Estimates, from a fitted model

For each compound: ML-estimated Debye temperature θ_D [K]; ML-estimated hardness [GPa]
Pb(NiSe)2 [I4/mmm] is 180 2.23
Tl2Mo3C is 270 3.73
LuNi₂Bi is 220 3.51
CeIn₈Pt₂ is 190 2.49
MnAsTc is 360 5.7
La₃Si₄Pt₄ is 260 6.2
AlCu₀.₁₈Ni₀.₈₂ [Pm3̄m] is 490 3.14
Fe₀.₇₆Co₀.₂₄Sb₂S₄ is 240 1.52
Mg₆ZrS₈ is 430 3.42
MnSiRh [Cm] is 400 7.5
ZnSnS₂ [P2₁/c] is 240 1.54
EuPdSi₃ is 340 6.7
ScV is 330 1.94
Hf₀.₃Ta₀.₇ is 190 3.33
Pd₃In₂ is 240 3.74
YGa₃Os [Pm3̄m] is 310 5.2
Ir₀.₅₈Tm₀.₀₇₂Cr₀.₂₈₈S₂ is 320 6.1
YRu₂ is 260 5.3
PtBiS is 200 3.39
ScPPt is 340 6.7
Nb0.47In0.53 is 290 3.83
ScInPd₂ is 270 2.96
Te0.4Co0.6 is 240 3.25
Dy₀.₂₅Lu₀.₇₅SnPd₂ is 240 3.70